# Learned estimates of DFT results for known or invented materials (not simulated directly)

We ran ML-hybrid DFT (HSE06) on a (100) slab of orthorhombic YIrO<sub>3</sub> (Pnma, no. 62) (from the bulk band edges) and found that its ionization potential (IP) is 5.1 eV.
We ran ML-DFT (r2SCAN) on a (211) slab of cubic MgTe (Im-3m, no. 229) (from the bulk band edges) and found that its ionization potential (IP) is 5.7 eV.
We ran ML-DFT (r2SCAN) on a (10-12) slab of hexagonal RhF<sub>3</sub> (P6<sub>3</sub>/mmc, no. 194) (from the bulk band edges) and found that its ionization potential (IP) is 7.8 eV.
We ran ML-hybrid DFT (HSE06) on the (100) surface of Ba2HgAsP (Cmc21) (from the bulk band edges) and found that its ionization potential (IP) is 3.4 eV.
When a (10-1) slab of triclinic Ta<sub>2</sub>Tl<sub>3</sub>ReH<sub>4</sub>O<sub>8</sub> (P-1, no. 2) (from the bulk band edges) is calculated with ML-hybrid DFT (HSE06), the ionization potential (IP) is 5.4 eV.
We ran ML-DFT (r2SCAN) on the (10-1) surface of Fr2RbCo(CN)6 (P21/c) (from the bulk band edges) and found that its ionization potential (IP) is 7.6 eV.
When the (11-1) surface of Fr8ZrMo6O24 (C2/m) (from the bulk band edges) is calculated with ML-DFT (r2SCAN), the ionization potential (IP) is 6.1 eV.
When a (111) slab of cubic Ra<sub>2</sub>LuPuO<sub>6</sub> (Fm-3m, no. 225) (from the bulk band edges) is calculated with ML-hybrid DFT (HSE06), the ionization potential (IP) is 4.1 eV.
We ran ML-DFT (r2SCAN) on a (14-50) slab of rhombohedral La<sub>3</sub>YO<sub>6</sub> (R-3, no. 148) (from the bulk band edges) and found that its ionization potential (IP) is 4.6 eV.
When a (0001) slab of hexagonal Rb<sub>3</sub>In<sub>2</sub>I<sub>9</sub> (P6<sub>3</sub>/mmc, no. 194) (from the bulk band edges) is calculated with ML-hybrid DFT (HSE06), the ionization potential (IP) is 6.2 eV.
We ran ML-hybrid DFT (HSE06) on the (100) surface of PdC4N2S4O8F12 (P21/c) (from the bulk band edges) and found that its ionization potential (IP) is 8.6 eV.
When a (118) slab of tetragonal ZnInAlO<sub>4</sub> (P-4m2, no. 115) (from the bulk band edges) is calculated with ML-DFT (r2SCAN), the ionization potential (IP) is 6.5 eV.
When the (112) surface of Ba3ZrO5 (I4/mcm) (from the bulk band edges) is calculated with ML-hybrid DFT (HSE06), the ionization potential (IP) is 3.0 eV.
When a (110) slab of orthorhombic Ba<sub>2</sub>InGaO<sub>5</sub> (Cmc2<sub>1</sub>, no. 36) (from the bulk band edges) is calculated with ML-hybrid DFT (HSE06), the ionization potential (IP) is 5.3 eV.
When a (010) slab of monoclinic LaCoTeO<sub>6</sub> (C2/c, no. 15) (from the bulk band edges) is calculated with ML-r²SCAN+U, the ionization potential (IP) is 6.6 eV.
When a (100) slab of monoclinic Sr<sub>2</sub>Ti<sub>6</sub>O<sub>13</sub> (C2/m, no. 12) (from the bulk band edges) is calculated with ML-r²SCAN+U, the ionization potential (IP) is 3.3 eV.